Machine-learning estimates, not calculations

a film of ScS(100) (Fm-3m) on V<sub>2</sub>AlC(0001) (P6<sub>3</sub>/mmc) was studied in ML-r2SCAN+rVV10, where its separation work equals 2.6 J m-2.
Within ML-r2SCAN+rVV10, a film of TbN(100) (Fm-3m) on Na<sub>2</sub>HgO<sub>2</sub>(110) (I4/mmm) is found to have a separation work of 1.18 J m-2.
Within ML-r2SCAN+rVV10, Li(110) in contact with Co-terminated FeSi-structured CoSi(111) (remark: this method has passed no lab check, and failed one on pairs that react) is found to have an ideal work of separation (W<sub>sep</sub>) of 2.34 J m-2.
a film of Ta<sub>2</sub>Si(101) (I4/mcm) on Co(111) (Fm-3m) was studied in ML-r2SCAN+rVV10, where its separation work equals 4.12 J m-2.
Within ML-r2SCAN+rVV10, a film of Nb<sub>4</sub>AlC<sub>3</sub>(0001) (P6<sub>3</sub>/mmc) on RuO<sub>2</sub>(110) (P4<sub>2</sub>/mnm) is found to have a separation work of 4.48 J m-2.
Within ML-r2SCAN+rVV10, a film of RuAl(110) (Pm-3m) on BaH<sub>2</sub>(001) (Pnma) (remark: this method failed a lab check: work of separation) is found to have a separation work of 1.37 J m-2.
a film of Ag<sub>2</sub>O<sub>3</sub>(010) (Fdd2) on Cs<sub>2</sub>PtC<sub>2</sub>(10-10) (P-3m1) was studied in ML-r2SCAN+rVV10, where its separation work equals 1.24 J m-2.
Within ML-r2SCAN+rVV10, a film of NdPt<sub>2</sub>(110) (Fd-3m) on LiPb(01-12) (R-3m) is found to have a separation work of 1.95 J m-2.